# Properties predicted by machine learning for possibly hypothetical materials (not first-principles results)

monoclinic Au5Ni2Sn5 (space group C2/m, #12) by ML-r2SCAN meta-GGA → least unscreened plasma energy over polarisations 4.52 eV
rhombohedral N2NbU (space group R-3m, #166) by ML-r2SCAN meta-GGA → mean interband ε2 from 800 to 2500 nm 43.8
Ag3CoBi3 (space group P3121) by ML-r2SCAN meta-GGA → lead of parallel spins over the best other order -9 meV per magnetic atom
monoclinic Be2H6Zn (space group P21, #4) by ML-r2SCAN meta-GGA → Young's modulus 38.6 GPa